Machine-learning estimates

ML-r2SCAN predicts that BaCu5As3 [Cmcm] has an estimated band gap of 0.00 eV.